Estimated by a model fitted to DFT

surrogate HSE06 run on GaN, Ca-Sr pair (CaGa–SrGa) (remark: shallow levels aren't counted) finished: (−1/−2) thermodynamic transition level above the valence band edge = 1.31 eV